Machine-learning estimates, not calculations

β-gallium oxide, nitrogen-oxygen pair (Nᵢ–Oᵢ) by ML-HSE06 hybrid DFT => E_b (positive if bound) for Nᵢ⁺ + Oᵢ⁰ -> (Nᵢ-Oᵢ)⁺ 0.79 eV